Surrogate-model predictions

Hf(10-10) (P6_3/mmc) on top of RbLaO2(0001) (R-3m) was studied in ML-estimated r2SCAN+rVV10 (remark: this method failed a lab check: work of separation), where its work of separation W_sep equals 0.3 J m-2.
Within ML-estimated r2SCAN+rVV10, IrGe(001) (Pnma) on top of ZnGeN2(010) (Pna2_1) (remark: this method failed a lab check: work of separation) is found to have a work of separation W_sep of 2.36 J m-2.
Pt(100) (Fm-3m) on top of FeNi3(100) (Pm-3m) was studied in ML-estimated r2SCAN+rVV10, where its work of separation W_sep equals 5.33 J m-2.
Within ML-estimated r2SCAN+rVV10, Pd4S(110) (P-42_1c) on top of MgI2(0001) (P-3m1) (remark: this method failed a lab check: work of separation) is found to have a work of separation W_sep of 0.64 J m-2.